orthorhombic Ca₂OCl₂ [Ibam, orthorhombic] / ML-r2SCAN, without spin-orbit coupling, over all directions / mean electron mass: 0.5 electron masses
monoclinic Mg₂InO₆P [C2/c, monoclinic] / ML-r2SCAN / mean electron mass: 0.4 electron masses
MgNb(TmO3)2 [R-3] / ML-r2SCAN / mean electron mass: 6 electron masses
rhombohedral Ba₃CaCs₄F₁₂ [R-3m, rhombohedral] / ML-r2SCAN+U / mean electron mass: 0.5 electron masses
tetragonal ZnMoC₄N₄ [P4₂/mcm, tetragonal] / ML-r2SCAN / mean electron mass: 2.6 electron masses
cubic SnK₂H₆ [Fm-3m, cubic] / ML-r2SCAN / mean electron mass: 0.4 electron masses
NaZr2VF11 [C2/m] / ML-r2SCAN+U / mean electron mass: 8 electron masses
rhombohedral InTl₂KCl₆ [R-3, rhombohedral] / ML-r2SCAN+rVV10 / mean electron mass: 1.1 electron masses
tetragonal TiBaNa₂O₄ [I-42m, tetragonal] / ML-r2SCAN / mean electron mass: 0.6 electron masses
orthorhombic Co₃LaBaTe₃O₁₆ [Cmm2, orthorhombic] / ML-r2SCAN / mean electron mass: 5 electron masses
triclinic MnNa₂SiSe₄ [P1, triclinic] / ML-r2SCAN+U / mean electron mass: 2.5 electron masses
triclinic Zn₂TeSe [P1, triclinic] / ML-r2SCAN+rVV10 / mean electron mass: 0.13 electron masses
monoclinic RbRhMo₂O₈ [C2/m, monoclinic] / ML-r2SCAN / mean electron mass: 2.0 electron masses
RbSrMgBr5 [C2/c] / ML-r2SCAN+rVV10 / mean electron mass: 0.4 electron masses
triclinic Mo₆Cu₄Zn₃O₂₄ [P-1, triclinic] / ML-r2SCAN+U / mean electron mass: 14 electron masses
Al2Te2Se [Imm2] / ML-r2SCAN+rVV10 / mean electron mass: 0.4 electron masses
tetragonal ZnLiGePN₄ [I-4, tetragonal] / ML-HSE06 with spin-orbit coupling where it matters, over all directions / mean electron mass: 0.4 electron masses
trigonal MoZnNaTe₆ [P-31c, trigonal] / ML-r2SCAN+U / mean electron mass: 0.8 electron masses
monoclinic aluminium orthovanadate [C2, monoclinic] / ML-r2SCAN / mean electron mass: 5 electron masses
orthorhombic K₂HgBr₄·H₂O [Pbam, orthorhombic] / ML-r2SCAN / mean electron mass: 0.5 electron masses
Si16H13ClFN3O2S [P-1] / ML-r2SCAN+rVV10 / mean electron mass: 2.6 electron masses
orthorhombic C₃H₇NO₇Zn [P2₁2₁2₁, orthorhombic] / ML-r2SCAN+rVV10 / mean electron mass: 8 electron masses
monoclinic Sc₂SrSiO₆ [C2/c, monoclinic] / ML-r2SCAN / mean electron mass: 3 electron masses
monoclinic VGa₂La₃O₉ [C2/m, monoclinic] / ML-r2SCAN+U / mean electron mass: 7 electron masses
monoclinic ZrCeRbS₄ [P2₁/m, monoclinic] / ML-r2SCAN+rVV10 / mean electron mass: 1.7 electron masses
V3Zn2Ni4O12 [P-3m1] / ML-r2SCAN+U / mean electron mass: 7 electron masses
tetragonal CaCdH₂I₂ [P4mm, tetragonal] / ML-r2SCAN+rVV10 / mean electron mass: 0.4 electron masses
triclinic SnRbS₃ [P-1, triclinic] / ML-r2SCAN+rVV10 / mean electron mass: 0.7 electron masses
trigonal AgMgYP₂ [P3m1, trigonal] / ML-r2SCAN / mean electron mass: 0.6 electron masses
orthorhombic PtZnMg₁₄O₁₆ [Pmmm, orthorhombic] / ML-r2SCAN+U / mean electron mass: 1.2 electron masses
CaWP2O7 [P21/c] / ML-r2SCAN+U / mean electron mass: 6 electron masses
orthorhombic RhCuNa₂F₇ [Imm2, orthorhombic] / ML-r2SCAN / mean electron mass: 11 electron masses